These notes report only estimates from a machine-learned model of what the named methods would give, not calculations or measurements. Some random noise has been added.

Result for Ir(111) bonded to ZnO(10-10) with 3.0e14 C atoms per square centimetre in between (remark: this method failed a lab check: a work of adhesion's change between two substrates), surrogate r2SCAN+rVV10 level, film-substrate work of separation (including relaxation, with the impurity remaining on the surface where it is more stable): 2.02 J/m².
Going by surrogate r2SCAN+rVV10, the relaxed work of separation for Ni(111) deposited over N at 0.09 monolayer coverage on RuO2(100) (remark: this method has passed no lab check, and failed one on pairs that react) should be 2.42 J/m².
Turning to an extra Pd atom between lattice sites at the interface of Si(111) with an overlayer of LaSe (remark: an idealized interface), the surrogate r2SCAN segregation energy (dopant energy at the best interface site minus that inside the semiconductor) amounts to about -1.5 eV.
In the case of La2SiO5(100) covered first with S at 8.6 atoms per nm² and then with Mo(110) (remark: not checked against measurements), the impurity-modified work of separation from surrogate r2SCAN is about 0.4 J/m².
Property: relaxed work of separation; system: the Rh(111)-on-Si-terminated La2SiO5(010) interface carrying 8.1 atoms of B per square nanometre (remark: not checked against measurements); surrogate r2SCAN value: about 1.46 J/m².
Based on surrogate HSE06, the complex binding energy (neutral defects, > 0 is attractive) for a nearest-neighbor Nb(i)–Mg(Ge) pair in zincblende Si0.5Ge0.5 (ordered arrangement of the alloy atoms) is estimated at about 1.84 eV.
According to surrogate HSE06, the binding energy (positive if they attract) (between neutral defects) for the sodium-chlorine pair (Na<sub>Sn</sub>–Cl<sub>O</sub>) in rutile O<sub>2</sub>Sn equals about 4.0 eV.
For the Mg-on-Ge substitution at the plane of contact between Yb and Ge(111) (remark: an idealized interface), the dopant segregation energy expected from surrogate r2SCAN is -1.3 eV.
In the surrogate r2SCAN description of interstitial Ta at an interface site in the a-Zr0.9Al0.1O1.95/Si(001) stack (remark: an idealized interface; a learned potential made the glass), the segregation energy is -0.1 eV.
Estimated interfacial segregation energy (energy at the preferred interface site, taking the semiconductor interior as zero) for one S atom in place of a host Si atom at the junction of Ta2C and Si(001) (remark: an idealized interface) (surrogate r2SCAN): -3.1 eV.
Checked the surrogate r2SCAN+rVV10 relaxed separation work for a film of Pd(001) on VB(101) with H at 4.4 atoms per nm² at the interface (remark: this method has passed no lab check, and failed one on pairs that react) and got about 3.9 J/m².
The surrogate r2SCAN data give the dopant segregation energy (best interface site relative to the semiconductor interior, negative if the interface is preferred) for substitutional N where Y3Si5 meets Ge(110) (remark: an idealized interface) as -4.3 eV.
Surrogate HSE06 puts the pairing energy for neutral pair from neutral constituents (isolated defects minus complex) for the N–P complex (Nᵢ–P_S) in zinc blende ZnS at 2.7 eV.
The surrogate r2SCAN interface segregation energy (referenced to the dopant inside the semiconductor, negative if the best interface site attracts it) for the B_i defect at the buried interface of Nb3Ge-covered Ge(110) (remark: an idealized interface) is -3.2 eV.
The entry for the Sc–Ta complex (Sc_i–Ta_Si) in zircon-type ZrSiO4 records the surrogate HSE06 binding energy for neutral pair from neutral constituents (isolated defects minus complex) as about -0.2 eV.
Based on surrogate HSE06, the complex binding energy (neutral defects, > 0 is attractive) for H in an interstitial position complexed with a vanadium dopant on a B site in h-boron nitride (P6_3/mmc, No. 194) is estimated at about 2.4 eV.
[surrogate HSE06] The binding energy E_b (neutral defects, positive = bound) for Zn-site Al adjacent to a Co interstitial in zinc-blende ZnSe (F-43m) is 0.66 eV.
